Surrogate-model predictions

According to surrogate HSE06, Co at an interstitial site paired with Mn at an interstitial site at nearest-neighbour distance in diamond cubic Si (remark: shallow levels aren't counted) has a thermodynamic charge transition level (+1/0) from the valence band of 0.81 eV.